According to ML-r2SCAN, amorphous Si69Al26Sr5 oxide (remark: a learned potential made the glass) has an estimated gap with tail states of 4.68 eV.
At the ML-r2SCAN+rVV10 with HSE06 band edges level, ferroelectric orthorhombic zirconia(110) grown on copper niobium sulfide (110) shows a ΔEv (ZrO₂ relative to Cu₃NbS₄) of -2.13 eV.
According to ML-r2SCAN+rVV10 with HSE06 band edges, Pna21 MgGeN2(010) on P2/c GdTaO4(010) (remark: 4f levels left out) has a ΔEv (MgGeN₂ relative to GdTaO₄) of 1.50 eV.
At the ML-r2SCAN+rVV10 level, the (111) surface of TiHSeCl (No. 13) shows a VBM depth below vacuum of 6.06 eV.